Machine-learning estimates, not calculations

Calculations on Pm-3m PrCd(110) on Fm-3m NaCl(110) with estimated r²SCAN+rVV10 (remark: this method failed a lab check: work of separation) yield a work of separation of 0.81 J/m².

Calculations on the ZrRu(111)/TaC(100) interface with estimated r²SCAN+rVV10 yield a work of separation of 3.29 J/m².

With estimated r²SCAN+rVV10, we obtain for Fm-3m La(100) on P63mc BeO(10-10) (remark: this method failed a lab check: work of separation) a work of separation of 1.01 J/m².

Calculations on the TaB2(10-11)/Pt2Si(112) interface with estimated r²SCAN+rVV10 yield a work of separation of 2.71 J/m².